Machine-learning estimates for real and hypothetical materials (not first-principles results)

Q: What does ML-DFT-r2SCAN give for CaPt2B (space group P6222)?
A: The electron-phonon resistivity at 300 K is 29.6 μΩ cm.